Predictions of a model fitted to DFT for known or invented materials.

[ML-r²SCAN+rVV10] Mo6CuTe6 in C2/m: elastic shear modulus = 17.8 GPa
[ML-r2SCAN meta-GGA] Zr2ScNaTe6 in Cmc21: elastic shear modulus = 12.7 GPa
[ML-r2SCAN meta-GGA] ZnTaScY in F-43m: elastic shear modulus = 39.8 GPa
[ML-r2SCAN meta-GGA] VRh6Ga in P4/mmm: elastic shear modulus = 124 GPa
[ML-r2SCAN meta-GGA] Y3Ho2Ru10C5S5 in P1: elastic shear modulus = 74 GPa
[ML-r2SCAN meta-GGA] Sc3AlGaMo3N2 in Pma2: elastic shear modulus = 96 GPa
[ML-r2SCAN meta-GGA] ZnNi7Ca2P3 in I-4m2: elastic shear modulus = 61 GPa
[ML-r2SCAN meta-GGA] Li3Sr2SbO6 in Fddd: elastic shear modulus = 43.9 GPa